Surrogate-model predictions

| compound | theory | remark | W$_{sep}$ [J/m2] |
|---|---|---|---|
| Ru (0001) on a HfGeO$_4$ (001) substrate | ML-estimated r2SCAN+rVV10 | this method failed a lab check: work of separation | 1.4 |